Surrogate-model predictions

* hexagonal Co(0001) grown on BaNbO3(111): ML-predicted r²SCAN+rVV10 work of interfacial separation 3.18 J m⁻²
* CuSe2(010) grown on Hf(0001): ML-predicted r²SCAN+rVV10 work of interfacial separation 3.48 J m⁻²
* YPt2(111) grown on Cs2O(0001): ML-predicted r²SCAN+rVV10 (remark: this method failed a lab check: work of separation) work of interfacial separation 0.71 J m⁻²
* Ce(111) coating on TaSi2(11−21) (C40 structure): ML-predicted r²SCAN+rVV10 (remark: this method has passed no lab check, and failed one on pairs that react) work of separation (WoS) 3.06 J m⁻²
* HoMg(110) grown on SrHg(111): ML-predicted r²SCAN+rVV10 work of interfacial separation 1.58 J m⁻²
* SrPd2(100) grown on Ti2GaN(0001): ML-predicted r²SCAN+rVV10 work of interfacial separation 3.36 J m⁻²
* P63/mmc K3P(10-10) on R-3m Ba3P2O8(0001): ML-predicted r²SCAN+rVV10 work of interfacial separation 0.79 J m⁻²
* Al(111) grown on SrS2(100): ML-predicted r²SCAN+rVV10 (remark: this method failed a lab check: work of separation) work of interfacial separation 1.19 J m⁻²
* TaSi2(10-10) grown on KLaTe2(10-14): ML-predicted r²SCAN+rVV10 (remark: this method failed a lab check: work of separation) work of interfacial separation 1.17 J m⁻²
* Hf2Si(001) grown on rhombohedral MoS2(0001): ML-predicted r²SCAN+rVV10 (remark: this method failed a lab check: work of separation) work of interfacial separation 2.06 J m⁻²
* Ta5Si3(110) grown on GeSe(100): ML-predicted r²SCAN+rVV10 (remark: this method failed a lab check: work of separation) work of interfacial separation 2.54 J m⁻²
* LiGa(110) grown on LaMg3(110): ML-predicted r²SCAN+rVV10 work of interfacial separation 1.59 J m⁻²
* Ta2AlC(0001) grown on FeSn(0001): ML-predicted r²SCAN+rVV10 work of interfacial separation 4.78 J m⁻²
* Ru(10-11) grown on Co2AlSi2(0001): ML-predicted r²SCAN+rVV10 work of interfacial separation 4.52 J m⁻²
* YCo5(11-21) grown on HfW2(111): ML-predicted r²SCAN+rVV10 work of interfacial separation 4.73 J m⁻²
* LaZn5(0001) grown on In(110): ML-predicted r²SCAN+rVV10 work of interfacial separation 1.82 J m⁻²
* HfGeTe4(010) grown on RbSmO2(10-14): ML-predicted r²SCAN+rVV10 work of interfacial separation 0.46 J m⁻²
* P21/c ZnAs2(100) on Fd-3m MgIn2S4(100): ML-predicted r²SCAN+rVV10 work of interfacial separation 0.9 J m⁻²
* ZrW2(110) grown on MgTiO3(01-12): ML-predicted r²SCAN+rVV10 (remark: this method failed a lab check: work of separation) work of interfacial separation 2.34 J m⁻²
* Fd-3m YRh2(100) on I41md NbP(001): ML-predicted r²SCAN+rVV10 work of interfacial separation 4.01 J m⁻²
* Fd-3m Bi2Ru2O7(100) on P4/nmm HfSiS(001): ML-predicted r²SCAN+rVV10 work of interfacial separation 1.18 J m⁻²
* PtTe2(0001) grown on K3Sb(0001): ML-predicted r²SCAN+rVV10 (remark: this method failed a lab check: work of separation) work of interfacial separation 0.45 J m⁻²
* TaMoN(001) grown on NbC(100): ML-predicted r²SCAN+rVV10 work of interfacial separation 3.83 J m⁻²
* HfTe2(0001) grown on AuZn(111): ML-predicted r²SCAN+rVV10 work of interfacial separation 0.71 J m⁻²
* Pb(111) coating on Y-terminated YB2(11−21) (aluminium diboride structure): ML-predicted r²SCAN+rVV10 (remark: this method has passed no lab check, and failed one on pairs that react) work of separation (WoS) 1.47 J m⁻²
* Im-3m W(110) on Cmcm LaRh(111): ML-predicted r²SCAN+rVV10 work of interfacial separation 3.43 J m⁻²
* P4/nmm CaHCl(001) on P43212 Cu2S(100): ML-predicted r²SCAN+rVV10 work of interfacial separation 0.3 J m⁻²
* ZrTe3(10-1) grown on Ta2AlC(0001): ML-predicted r²SCAN+rVV10 work of interfacial separation 2.77 J m⁻²
* TaSb2(10-1) grown on Pt3Ge(101): ML-predicted r²SCAN+rVV10 work of interfacial separation 1.93 J m⁻²
* PtSe2(0001) grown on NdGaO3(110): ML-predicted r²SCAN+rVV10 (remark: this method failed a lab check: work of separation) work of interfacial separation 0.46 J m⁻²
* IrO2(101) grown on NbRu(101): ML-predicted r²SCAN+rVV10 work of interfacial separation 4.7 J m⁻²
* TiAl(110) grown on Nb4O5(100): ML-predicted r²SCAN+rVV10 work of interfacial separation 3.05 J m⁻²